Estimates, from a fitted model

# ML-estimated bandgap [eV]; ML-estimated formation enthalpy [eV per atom]
Li0.5GePb1.4Ir0.35O4 = 2.5 -1.56
dysprosium indate = 3.7 -2.92
GaN₀.₈₆Sb₀.₁₄ = 1.6 -0.50
Sb₀.₇₇CS₁.₂₃ = 1.9 0.25
Sr0.25Ba0.75MnN3 = 1.2 -0.52
Cu2 Mo1 Se4 = 1.3 -0.37
NaHf₀.₅S₁.₅O₆ = 6.3 -2.14
Sr2Ba2B4O10 = 5.4 -3.08